A fitted model's guesses.

At the ML-r2SCAN+rVV10 level, amorphous B34Si42H15N9 at 1.614 g/cm³ (remark: a learned potential made the glass) shows a Young's modulus E of 61 GPa.

At the ML-r2SCAN+rVV10 level, amorphous Ta₂O₅–Ga₂O₃–Bi₂O₃ (60 mol% Ta₂O₅, 26 mol% Ga₂O₃, 14 mol% Bi₂O₃) (remark: a learned potential made the glass) shows a Young's modulus E of 82 GPa.

According to ML-r2SCAN+rVV10, amorphous C₇₀H₆Si₂₄ (mass density 2.288 g cm⁻³) (remark: a learned potential made the glass) has a Young's modulus E of 185 GPa.

At the ML-r2SCAN+rVV10 level, amorphous Nb₀.₈₃Ge₀.₀₉B₀.₀₈O₀.₉₅N₀.₉₅ (remark: a learned potential made the glass) shows a Young's modulus E of 119 GPa.

According to ML-r2SCAN+rVV10, amorphous Ge45Sb17Te38 (remark: a learned potential made the glass) has a Young's modulus E of 33.6 GPa.

According to ML-r2SCAN+rVV10, amorphous Al₂O₃–Li₂O (90 mol% Al₂O₃, 10 mol% Li₂O) (remark: a learned potential made the glass) has a Young's modulus E of 150 GPa.

At the ML-r2SCAN+rVV10 level, amorphous SiO₂–ZrO₂–HfO₂ (53 mol% SiO₂, 25 mol% ZrO₂, 22 mol% HfO₂) (remark: a learned potential made the glass) shows a Young's modulus E of 86 GPa.

According to ML-r2SCAN+rVV10, amorphous Zn57Si26Sn17 oxide (remark: a learned potential made the glass) has a Young's modulus E of 93 GPa.